Estimated by a model fitted to DFT

{"formula": "monoclinic HfO2", "case": "complex of interstitial Cr and an interstitial F atom at nearest-neighbour separation", "xc": "ML-predicted HSE06", "binding energy (positive if they attract) (Cr_i(+3) + F_i(0) → Cr_i–F_i(+3)) [eV]": 0.98}